Formula & Method & Remark & Formation energy E$_f$ [eV/atom] \\
\hline
melt-quenched amorphous Ge$_{43}$Sb$_6$Se$_{51}$ & ML-r2SCAN+rVV10 & a learned potential made the glass & -0.12 \\
amorphous Ge17Sb34Se49 & ML-r2SCAN+rVV10 & a learned potential made the glass & -0.11 \\
amorphous Sr81Nb9B10 oxide & ML-r2SCAN+rVV10 & a learned potential made the glass & -3.01 \\
amorphous In55Ag22Sn13Zn10 oxide & ML-r2SCAN+rVV10 & a learned potential made the glass & -1.57 \\
a-Fe$_{86}$Hf$_6$B$_8$ & ML-r2SCAN & a learned potential made the glass & 0.08 \\
melt-quenched amorphous (BaO)$_{0.81}$(Nb$_2$O$_5$)$_{0.19}$ & ML-r2SCAN+rVV10 & a learned potential made the glass & -3.10 \\
melt-quenched amorphous (In$_2$O$_3$)$_{0.477}$(Al$_2$O$_3$)$_{0.18}$(Ga$_2$O$_3$)$_{0.144}$(SrO)$_{0.198}$ & ML-r2SCAN+rVV10 & a learned potential made the glass & -2.24 \\
a-Ta$_{45}$Co$_{22}$Y$_{14}$B$_{19}$ & ML-r2SCAN & a learned potential made the glass & -0.04 \\
melt-quenched amorphous (HfO$_2$)$_{0.77}$(TiO$_2$)$_{0.16}$(ZrO$_2$)$_{0.07}$ & ML-r2SCAN+rVV10 & a learned potential made the glass & -3.67 \\
amorphous N45K39Na8B8 oxide & ML-r2SCAN+rVV10 & a learned potential made the glass & -1.69 \\
amorphous K42Al30Si28 oxide & ML-r2SCAN+rVV10 & a learned potential made the glass & -2.85 \\
melt-quenched amorphous In$_9$Ge$_{16}$Se$_{75}$ & ML-r2SCAN+rVV10 & a learned potential made the glass & -0.19 \\
melt-quenched amorphous B$_{50}$Si$_{50}$ (mass density 2.137 g cm⁻³) & ML-r2SCAN+rVV10 & a learned potential made the glass & 0.34 \\
amorphous Te56Mg36P8 oxide & ML-r2SCAN+rVV10 & a learned potential made the glass & -1.79 \\
melt-quenched amorphous (Bi$_2$O$_3$)$_{0.695}$(PbO)$_{0.203}$(ZrO$_2$)$_{0.102}$ & ML-r2SCAN+rVV10 & a learned potential made the glass & -1.43 \\
amorphous Hf46La33Ca15W6 oxide & ML-r2SCAN+rVV10 & a learned potential made the glass & -3.60 \\
melt-quenched amorphous (SiO$_2$)$_{0.77}$(SnO$_2$)$_{0.13}$(ZrO$_2$)$_{0.1}$ & ML-r2SCAN+rVV10 & a learned potential made the glass & -2.83 \\
melt-quenched amorphous (Ta$_2$O$_5$)$_{0.466}$(Al$_2$O$_3$)$_{0.259}$(HfO$_2$)$_{0.276}$ & ML-r2SCAN+rVV10 & a learned potential made the glass & -3.18 \\
melt-quenched amorphous (SiO$_2$)$_{0.61}$(BaO)$_{0.31}$(CaO)$_{0.08}$ & ML-r2SCAN+rVV10 & a learned potential made the glass & -3.16 \\
melt-quenched amorphous As$_{26}$Se$_{43}$S$_{31}$ & ML-r2SCAN+rVV10 & a learned potential made the glass & 0.01 \\
amorphous Si65Al35 oxynitride with 34% N & ML-r2SCAN+rVV10 & a learned potential made the glass & -2.31 \\
melt-quenched amorphous (In$_2$O$_3$)$_{0.36}$(P$_2$O$_5$)$_{0.24}$(SnO$_2$)$_{0.4}$ & ML-r2SCAN+rVV10 & a learned potential made the glass & -2.04 \\
a-Fe$_{56}$Zr$_{24}$Nb$_5$B$_{15}$ & ML-r2SCAN & a learned potential made the glass & -0.01 \\
melt-quenched amorphous (GeO$_2$)$_{0.57}$(SnO$_2$)$_{0.35}$(WO$_3$)$_{0.08}$ & ML-r2SCAN+rVV10 & a learned potential made the glass & -1.72 \\